ZnIn2Se2S2 (C2) by ML-r²SCAN -> largest longitudinal e 0.3 C/m²
In3AsS3 (Pmn21) by ML-r²SCAN+rVV10 and r²SCAN -> largest longitudinal e 0.3 C/m²
Cu2ZnSiTe2Se2 (Fmm2) by ML-r²SCAN -> largest longitudinal e 0.1 C/m²
Ag2HgSiTe2S2 (Fmm2) by ML-r²SCAN -> largest longitudinal e 0.5 C/m²
Ra3SrSi8O8N8 (P1) by ML-r²SCAN -> largest longitudinal e 0.3 C/m²
Sr2CaLuSb3 (Cm) by ML-r²SCAN+rVV10 and r²SCAN -> largest longitudinal e 0.3 C/m²
LaBiAl2S6 (Pmn21) by ML-r²SCAN and PBEsol+U -> largest longitudinal e 0.7 C/m²
Rb2O2H2SeBr4 (Cmc21) by ML-r²SCAN -> largest longitudinal e 0.3 C/m²
CuGa3P2Se2 (Cm) by ML-r²SCAN and HSE06 -> largest longitudinal e 0.1 C/m²
Cu2CdIn2S5 (Cm) by ML-r²SCAN -> largest longitudinal e 0.3 C/m²
Ga2GeTe (I-42d) by ML-r²SCAN+rVV10 and r²SCAN -> largest longitudinal e 0.4 C/m²
Ca2Ge2As3P (C2) by ML-r²SCAN -> largest longitudinal e 1.0 C/m²
Ba2ZnSi2O7 (P-421m) by ML-r²SCAN -> largest longitudinal e 0.0 C/m²
TaMnRhAl (F-43m) by ML-r²SCAN -> largest longitudinal e 1.0 C/m²
AuAl3Te4 (P63mc) by ML-r²SCAN+rVV10 and r²SCAN -> largest longitudinal e 0.1 C/m²
SrMg3Si2 (Pmc21) by ML-r²SCAN -> largest longitudinal e 0.4 C/m²
HoY3Sc4O12 (Pm) by ML-r²SCAN -> largest longitudinal e 0.4 C/m²
molybdenum dioxydichloride (Cc) by ML-r²SCAN+rVV10 and r²SCAN -> largest longitudinal e 2.1 C/m²
ZrAl3As3Se16 (C2) by ML-r²SCAN+rVV10 and r²SCAN -> largest longitudinal e 0.2 C/m²
BaVS3 (Cc) by ML-r²SCAN and HSE06 -> largest longitudinal e 0.7 C/m²
Mg4Cu2Hg3Te6S3 (P21) by ML-r²SCAN -> largest longitudinal e 0.3 C/m²
aluminum orthovanadate (P3121) by ML-r²SCAN -> largest longitudinal e 0.2 C/m²
Sr4Zn3F14 (P-62m) by ML-r²SCAN -> largest longitudinal e 0.4 C/m²
Na3Ba3AlP4 (P63mc) by ML-r²SCAN -> largest longitudinal e 0.3 C/m²